Values estimated by a neural network for known or invented materials (not first-principles results):

According to ML-DFT (r2SCAN), MgSn4N3 in R-3m has an average interband ε₂ between 800 and 2500 nm of 13.6.

According to ML-DFT (r2SCAN), RuZn in P4/nmm has an average interband ε₂ between 800 and 2500 nm of 26.9.

At the ML-DFT (r2SCAN) level, Sr2Ca6Sc3Ru7 in Cc shows an average interband ε₂ between 800 and 2500 nm of 29.4.

According to ML-DFT (r2SCAN), Zn8Pd2Bi in C2/m has an average interband ε₂ between 800 and 2500 nm of 60.7.

At the ML-r2SCAN+rVV10 level, Y6Ge2SbSe3 in C2/m shows an average interband ε₂ between 800 and 2500 nm of 4.2.

According to ML-DFT (r2SCAN), CaAg4Al in Cmmm has an average interband ε₂ between 800 and 2500 nm of 23.7.

At the ML-DFT (r2SCAN) level, Hf2Al2SnBi in P3 shows an average interband ε₂ between 800 and 2500 nm of 32.7.

According to ML-DFT (r2SCAN), Y3Ag2Ga4 in C2/m has an average interband ε₂ between 800 and 2500 nm of 32.1.

According to ML-DFT (r2SCAN), TcS2F in Imma has an average interband ε₂ between 800 and 2500 nm of 10.9.

At the ML-DFT (r2SCAN) level, Mg3Au2Mn in Ibam shows an average interband ε₂ between 800 and 2500 nm of 49.9.

At the ML-DFT (r2SCAN) level, Zr3TaSi4 in Pmmm shows an average interband ε₂ between 800 and 2500 nm of 34.0.

At the ML-DFT (r2SCAN) level, BaSrSn4 in Imm2 shows an average interband ε₂ between 800 and 2500 nm of 28.8.